Machine-learning estimates, not calculations

* monoclinic HfO2, one Cd atom in place of a host Hf atom and Be at a site normally held by Hf side by side: surrogate HSE06 pair binding energy for a Fermi level at the host's own trapped hole's level 0.82 eV